Learned estimates of DFT results for possibly hypothetical materials (not calculations):

With ML-r²SCAN, we obtain for SbLiCr₄Se₈ (space group F-43m) an AU of 0.35.
Calculations on BaSr23Cu4Pd14 (space group P3m1) with ML-r²SCAN yield an interband ε2 at 1 eV of 28.8.
With ML-r²SCAN, we obtain for Mg₃Al₂Ga₂Se₈ (space group Cm) (evaluated at temperature T = 300 K) a percentage contribution of tunneling to thermal conductivity of 2.0.
With ML-r²SCAN, we obtain for Bi₅Te (space group Cmmm) a cell volume per atom of 34.6 A^3/atom.